A fitted model's guesses:

Compound & Symmetry & Theory & Electron effective mass [m₀] \\
\hline
Ag$_2$BaSiS$_2$Se$_2$ & C2, no. 5 & ML-r²SCAN+rVV10 & 0.27 \\
Sc3As2PSe9SO2 & P-1 & ML-r²SCAN+rVV10 & 1.1 \\
SrSnB2S6 & R-3 & ML-r2SCAN & 0.8 \\
Ga$_2$InAs$_3$ & Cc, no. 9 & ML-r²SCAN, without spin-orbit coupling, over all directions & 0.05 \\
SnGa$_4$Se$_7$ & Pmn2$_1$, no. 31 & ML-r²SCAN+rVV10 & 0.6 \\
GaIn$_2$Zn$_2$CsO$_8$ & C2/m, no. 12 & ML-r2SCAN & 0.7 \\
NbLu$_3$O$_7$ & Pnma, no. 62 & ML-r2SCAN & 2.6 \\
Ba$_2$As$_2$O$_2$Ga$_3$ & C2/m, no. 12 & ML-r²SCAN+rVV10 & 0.4 \\
C$_{10}$H$_6$At$_2$ & Cc, no. 9 & ML-r²SCAN+rVV10 & 3 \\
C$_6$H$_{12}$O$_2$P$_2$ & P2$_1$/c, no. 14 & ML-r²SCAN+rVV10 & 2.7 \\
Cd2V2O7 & P-43m & ML-r2SCAN & 4 \\
Zn$_2$TeSe & Pna2$_1$, no. 33 & ML-r²SCAN+rVV10 & 0.13 \\